Machine-learning estimates for real and hypothetical materials (not simulated directly)

crystal  functional  result
R-3m CsICl2(10-11) on I4/mmm Ba4Sb2O(001)  ML-r2SCAN+rVV10 with HSE06 band edges  VBM of CsICl2 relative to Ba4Sb2O -2.39 eV
orthorhombic Ca2Ga2O5 (010) on rhombohedral LaAlO3 (11-20)  ML-r2SCAN+rVV10 with HSE06 band edges  VBM of Ca2Ga2O5 relative to LaAlO3 0.24 eV
monoclinic Y2MoO6 (010) on rhombohedral BaSnF6 (11-20)  ML-r2SCAN+rVV10 with HSE06 band edges  VBM of Y2MoO6 relative to BaSnF6 3.68 eV
tetragonal Cu2CdSnS4 (001) on cubic GeTe (110)  ML-r2SCAN+rVV10 with HSE06 band edges  VBM of Cu2CdSnS4 relative to GeTe -0.72 eV